Surrogate-model predictions

* Hf(0001)–rock salt-structured TaC(001) interface: ML-estimated r²SCAN+rVV10 (remark: this method has passed no lab check, and failed one on pairs that react) work of separation 3.6 J/m²